Approximate values: calculated results with some random noise added.

We consider the Al(100)–monolayer WSi2N4 interface (remark: this method failed a lab check: a barrier's change between two contacts, against spectra), for which the approximate r2SCAN+rVV10 with HSE06 band edges Φ_Bp is 0.82 eV.
In approximate r2SCAN with HSE06 band edges, the Φ_Bp associated with TaPd3/β-Ga2O3(001) (remark: this method failed its lab check) is 2.96 eV.
Using approximate r2SCAN with HSE06 band edges, we find that the Φ_Bp for crystalline MoWN2 on amorphous HfO2 (remark: a learned potential made the glass; doubtful) is about 3.8 eV.
The predicted VBO (barrier for holes) for Si0.8Tm0.2O1.9 deposited on In2AsP (remark: a learned potential made the glass; this method failed its lab check; 4f levels left out), using approximate r2SCAN with hybrid band edges, is about 3.6 eV.
